Compound; Space group; Method; Mean sound speed [km s⁻¹]
Mg2GeBi; R3m, no. 160; ML-r2SCAN+rVV10; 2.03
FeCrTe2; Cm, no. 8; ML-r2SCAN+rVV10; 1.72
Zr8CoCu2Ir; P-42m, no. 111; ML-DFT-r2SCAN; 2.31
Sr3SnS4; R3m, no. 160; ML-DFT-r2SCAN; 2.96
La2GeTe; P4/mmm, no. 123; ML-r2SCAN+rVV10; 2.61
Bi4Nb4O11; P1, no. 1; ML-DFT-r2SCAN; 2.41
MgZr2Co2; Immm, no. 71; ML-DFT-r2SCAN; 2.81
BiB4O6(OH)3; P-1; ML-r2SCAN+rVV10; 2.77
CuSn4Te5; R-3m; ML-r2SCAN+rVV10; 2.13
CeYSi3; Cmcm, no. 63; ML-DFT-r2SCAN; 3.69
Ca3Hf3Si4; Amm2, no. 38; ML-DFT-r2SCAN; 3.55
Al6Co6NiPd2Pt3; R3m, no. 160; ML-DFT-r2SCAN; 3.12